Output of a DFT surrogate for materials that may not exist (not simulated directly)

ML-r2SCAN+rVV10 gives CrSeS [P21/m] a rms Fermi velocity of 4.0 ×10⁵ m/s.
ML-r2SCAN predicts that Ta3Mo3Pt2 [Fmm2] has a states at the Fermi level of 0.7 per eV per atom.
ML-r2SCAN gives Zr3ScPd2Ge3 [P-62m] a daylight through a 10 nm film of 25 %.
ML-r2SCAN predicts that Y2MnZnC [P4/mmm] has a resistivity times mean free path along worst axis of 26 ×10⁻¹⁶ Ω m².
ML-r2SCAN+rVV10 gives Ca6P3As [R-3] a Young's modulus of 38 GPa.
ML-r2SCAN+rVV10 predicts that the (100) surface of Pt(CO3)2 [P21/c] has an estimated gap at face of 1.4 eV.
ML-r2SCAN predicts that ordered SrMg1.5Zn2.5 [P-4m2] has a permittivity at 633 nm (ε2) of 11.
ML-r2SCAN predicts that La2RhFe [P4/mmm] has an interband ε2 (2 eV) of 23.
ML-r2SCAN gives ordered Ba2.5Ca2.5AlPdPt [Pm] a colour CIELAB (L*) of 77.
ML-r2SCAN gives Mg8Pd2Ag [C2/m] a lowest plasma frequency of 5.8 eV.
ML-r2SCAN predicts that AgMg3Al4 [Imm2] has an interband ε2 (1 eV) of 58.
ML-r2SCAN predicts that NbZn4 [Imma] has an absorption of a small sphere in water (700 to 1350 nm) of 5.7 μm²/μm³.
ML-r2SCAN+rVV10 shifted to the HSE06 gap predicts that SnPbSe2 [F222] has a refractive index at long wavelengths of 4.2.
ML-r2SCAN+rVV10 predicts that Ni5SbPo2 [I4/mmm] has a Young's modulus of 66 GPa.
ML-r2SCAN + SOC gives C9H13NOPt2 [P21/m] a conduction spin splitting coefficient α of 0.000 eV Å.
ML-r2SCAN predicts that Tl3Ca2H4F3 [Immm] has a r2SCAN gap without the coupling of 2.5 eV.
ML-r2SCAN gives NaSc2CH3 [P6_3/mmc] a Young's modulus of 127 GPa.
ML-r2SCAN gives a neutral vacant Se site in ordered MoSe0.25S1.75 [P6_3mc] (Se-rich conditions) a change of net moment of 0.0 μB.
ML-r2SCAN+rVV10 gives KAl3GeSb4 [P63mc] a cohesive energy of 3.3 eV/atom.
ML-r2SCAN+rVV10 gives CdIn4Te2Se [P2/m] a bulk over shear modulus of 2.8.
ML-r2SCAN predicts that Rb2ZrGe2O7 [C2/c] has an estimated gap slope with log volume of -4.4 eV.
ML-r2SCAN predicts that Au2NbAl [P6_3/mmc] has a width of hyperbolic range of 0.00 eV.
ML-r2SCAN+rVV10 gives Sn (100) in contact with lithium niobate-structured LiNbO3 (11−20) a spacing of 2.3 Å.
ML-r2SCAN+rVV10 predicts that RbHoSiS4 [P1] has a minimum lattice thermal conductivity of 0.49 W/(m K).
ML-r2SCAN+rVV10 predicts that monoclinic BaTi2O5 (10-1) on an orthorhombic Bi2SiO5 (100) substrate has a shortest distance across of 2.0 Å.
ML-r2SCAN gives NaHg3Ga8P8 [R-3m] a magnetic moment of 0.00 μB per atom.
ML-r2SCAN predicts that Rb2ZnSn [Cmcm] has a hole polaron mass of 1.2 m_e.
ML-r2SCAN predicts that CaCuNiO4 [Pnma] has a spin polarisation of current of 100 %.
ML-r2SCAN predicts that V2Si2GeMoPt [Pm] has a volume of 14 Å³ per atom.
ML-r2SCAN predicts that TlHF2 [Pnnm] (T/K = 300) has a frequency below which heat is carried (50%) of 34 cm-1.
ML-r2SCAN+rVV10 gives Mo (110) in contact with scheelite-structured LiYF4 (101) a spacing of 2.1 Å.
ML-r2SCAN+rVV10 predicts that Nb2CrS4 [R-3m] has a lead of parallel spins over the best other order of -24 meV per magnetic atom.